In place of calculations or measurements, all entries below give a machine-learned model's estimate of what the named method would yield. Some random noise has been added.

Modelling an interstitial S atom at the interface that Si(110) forms with Ta5B6 (relaxed from COD 1511648) (remark: an idealized interface) with ML-predicted r²SCAN, one finds that the best-site segregation energy (interface minus semiconductor interior) is about -1.82 eV.
Within the ML-predicted r²SCAN approximation, the energy of segregation (dopant at the optimal interface site minus dopant in the semiconductor) for an extra Cl atom between lattice sites in the interfacial region of Mg (hcp)/Si(111) (remark: an idealized interface) takes the value about -5.1 eV.
Entry for an extra N atom between lattice sites at the interface of Ge(111) with an overlayer of Zr3Si2 (U3Si2 type) (remark: an idealized interface): ML-predicted r²SCAN dopant segregation energy (best interface site relative to the semiconductor interior, negative if the interface is preferred) = -3.0 eV.
In this work, the best-site segregation energy for the N_i defect at the ZrGe2/SiGe(100) interface (remark: an idealized interface) at the ML-predicted r²SCAN level is about -2.2 eV.
The entry for the S-on-Si substitution at the plane of contact between a-Ga0.7La0.3O1.5 and Si(100) (remark: an idealized interface; a learned potential made the glass) records the ML-predicted r²SCAN interfacial segregation energy as -0.7 eV.
